Estimates for ideal, clean interfaces

formula; method; remark; result
tetragonal Mo5Si3(110) covered by ζ-Fe2N-type V2C(010); ML-r2SCAN+rVV10; -; work of separation (WoS) 4.99 J/m2
B32 LiGa(110) covered by face-centered cubic Al(100); ML-r2SCAN+rVV10; -; work of separation (WoS) 1.37 J/m2
orthorhombic HfTe5(010) covered by orthorhombic Fe3C(110); ML-r2SCAN+rVV10; -; work of separation (WoS) 1.1 J/m2
hexagonal AuSn(10-11) covered by tetragonal Hf2Ge(101); ML-r2SCAN+rVV10; -; work of separation (WoS) 2.55 J/m2
Fd-3m ZnGa2O4(100) on Cmcm Sr2Ta2O7(010); ML-r2SCAN+rVV10; -; work of separation (WoS) 0.91 J/m2
Cu(001) on YB2(10−11) (aluminium diboride structure); ML-r2SCAN+rVV10; this method has passed no lab check, and failed one on pairs that react; interfacial cleavage energy 2.89 J/m2
orthorhombic V2MoO8(010) covered by PuBr3-type DyCl3(021); ML-r2SCAN+rVV10; -; work of separation (WoS) 0.3 J/m2
3C-Ag(110) covered by cubic MgAu(110); ML-r2SCAN+rVV10; -; work of separation (WoS) 1.93 J/m2